Neural-network predictions for possibly hypothetical materials:

With ML-DFT-r2SCAN, we obtain for ZnPt/a-ZrO2 (remark: a learned potential made the glass; this method failed a lab check) an effective work function of 4.31 eV.
With ML-r2SCAN+rVV10 with HSE06 band edges, we obtain for TaS2(0001) (P63/mmc) on top of PbSe(110) (Fm-3m) (remark: this method failed a lab check) an electron barrier of 0.47 eV.